Estimated by a model fitted to DFT

According to estimated r2SCAN+rVV10, α-W(110) on top of orthorhombic SrNbO3(100) has an interfacial work of separation of 2.74 J m⁻².
According to estimated r2SCAN+rVV10, P63/mmc Zr(0001) on P63/mmc Pt2B(0001) has an interfacial work of separation of 4.92 J m⁻².
According to estimated r2SCAN+rVV10, Pnma PdSi(011) on Fm-3m VN(100) has an interfacial work of separation of 1.69 J m⁻².
At the estimated r2SCAN+rVV10 level, cubic V3Ge(110) on top of hexagonal YB2(11-20) shows an interfacial work of separation of 4.09 J m⁻².
According to estimated r2SCAN+rVV10, tetragonal CuBSe2(110) on top of cubic AlSb(110) has an interfacial work of separation of 0.44 J m⁻².
At the estimated r2SCAN+rVV10 level, TaN(11-20) [P-62m] on top of orthorhombic ZrSi(001) shows an interfacial work of separation of 2.69 J m⁻².
According to estimated r2SCAN+rVV10, rhombohedral BaSnF6(10-10) on top of antiperovskite Sr3BiN(100) has an interfacial work of separation of 1.19 J m⁻².
At the estimated r2SCAN+rVV10 level, Ti(0001) on TiSi2(010) (C54 structure) (remark: this method has passed no lab check, and failed one on pairs that react) shows an interfacial work of separation of 4.17 J m⁻².
According to estimated r2SCAN+rVV10, Cmcm HfSi2(010) on R-3m SnSb2Te4(0001) (remark: this method failed a lab check: work of separation) has an interfacial work of separation of 1.44 J m⁻².
According to estimated r2SCAN+rVV10, Imma SiB3(100) on F-43m CdSe(100) has an interfacial work of separation of 2.15 J m⁻².
According to estimated r2SCAN+rVV10, R32 Ni3S2(10-11) on Pnnm In4Se3(100) (remark: this method failed a lab check: work of separation) has an interfacial work of separation of 1.02 J m⁻².
According to estimated r2SCAN+rVV10, orthorhombic Zr3AlN(001) on top of α-Ta(110) has an interfacial work of separation of 3.7 J m⁻².
At the estimated r2SCAN+rVV10 level, orthorhombic SrSnO3(001) on top of perovskite KMgH3(110) shows an interfacial work of separation of 2.31 J m⁻².
According to estimated r2SCAN+rVV10, Fm-3m ThN(111) on Im-3m Mo(110) has an interfacial work of separation of 3.67 J m⁻².
According to estimated r2SCAN+rVV10, Fm-3m TiC(100) on Pnma CaH2(100) (remark: this method failed a lab check: work of separation) has an interfacial work of separation of 1.63 J m⁻².
At the estimated r2SCAN+rVV10 level, hexagonal NiSb(10-10) on top of perovskite Ti3AlN(100) shows an interfacial work of separation of 1.96 J m⁻².